Within ML-r²SCAN, Mg$_{4}$Be$_{2}$AsP$_{3}$ (No. 5) is found to have an electron mass (along c) of 0.46 m_e.
Within ML-r²SCAN, Rb$_{2}$BrClF$_{8}$ (No. 71) is found to have an electron mass (along c) of 8.0 m_e.
MgCaBr4 (C2/m) was studied in ML-r2SCAN+U+rVV10, where its electron mass (along c) equals 0.45 m_e.
Within ML-r²SCAN, Er$_{2}$Be$_{2}$GeO$_{7}$ (No. 113) is found to have an electron mass (along c) of 0.51 m_e.
Within ML-r²SCAN, K$_{3}$(B$_{12}$H$_{12}$)I (No. 166) is found to have an electron mass (along c) of 0.48 m_e.
Within ML-r2SCAN+rVV10, Sc$_{3}$InSe$_{6}$ (No. 33) is found to have an electron mass (along c) of 1.73 m_e.
Sr$_{2}$Ti$_{7}$O$_{16}$ (No. 167) was studied in ML-r²SCAN, where its electron mass (along c) equals 3.2 m_e.
RbLiCdTe$_{2}$ (No. 119) was studied in ML-r²SCAN, where its electron mass (along c) equals 0.238 m_e.
Within ML-r²SCAN, LaHfO$_{3}$F (No. 9) is found to have an electron mass (along c) of 3.8 m_e.
Within ML-r2SCAN+rVV10, CsAgMgSe$_{2}$ (No. 119) is found to have an electron mass (along c) of 0.258 m_e.
CsN$_{2}$Li$_{5}$S$_{2}$O$_{6}$ (No. 19) was studied in ML-r2SCAN+rVV10, where its electron mass (along c) equals 0.67 m_e.
Within ML-r²SCAN, Tl$_{2}$CFe$_{2}$O$_{6}$ (No. 139) is found to have an electron mass (along c) of 1.09 m_e.
TlRbZnF6 (P312) was studied in ML-r²SCAN, where its electron mass (along c) equals 0.92 m_e.
CdGaAsSe (No. 160) was studied in ML-r²SCAN, where its electron mass (along c) equals 0.071 m_e.
Within ML-r²SCAN, Li$_{2}$MgF$_{4}$ (No. 91) is found to have an electron mass (along c) of 0.64 m_e.
Within ML-r2SCAN+U, BaSrZnF$_{6}$ (No. 163) is found to have an electron mass (along c) of 0.59 m_e.
NiAuTi(PO$_{4}$)$_{3}$ (No. 161) was studied in ML-r²SCAN, where its electron mass (along c) equals 6.4 m_e.
Within ML-r2SCAN+rVV10, Sr$_{5}$CSb$_{2}$ (No. 62) is found to have an electron mass (along c) of 1.13 m_e.
Within ML-r²SCAN, SrAcAsH$_{2}$ (No. 63) is found to have an electron mass (along c) of 0.32 m_e.
Within ML-r2SCAN+rVV10, CdSbSe$_{2}$Cl (No. 62) is found to have an electron mass (along c) of 0.92 m_e.
Within ML-r²SCAN, Sr2Pt3O8 (R-3m) is found to have an electron mass (along c) of 2.24 m_e.
Within ML-r2SCAN+rVV10, MgSn2Te3 (Fddd) is found to have an electron mass (along c) of 0.268 m_e.
Rb$_{4}$SrZnGe$_{2}$F$_{16}$ (No. 141) was studied in ML-r²SCAN, where its electron mass (along c) equals 0.62 m_e.
SnBr2 (P-3m1) was studied in ML-r2SCAN+rVV10, where its electron mass (along c) equals 1.25 m_e.